Neural-network predictions for possibly hypothetical materials (not simulated directly):

- WMo3Te2Se2S4 (P3m1), at 300 K: ML-r2SCAN+rVV10 four-phonon percentage of the total scattering rate of heat-carrying phonons 2.91
- CaCd2Sb2 (P-3m1), at 300 K: ML-r2SCAN+rVV10 four-phonon percentage of the total scattering rate of heat-carrying phonons 12.0
- RbCdLuCl₆ (No. 163), at 300 K: ML-r2SCAN+rVV10 four-phonon percentage of the total scattering rate of heat-carrying phonons 15.0
- Ag₂BeSiTe₄ (No. 82), at 300 K: ML-r2SCAN+rVV10 four-phonon percentage of the total scattering rate of heat-carrying phonons 23.6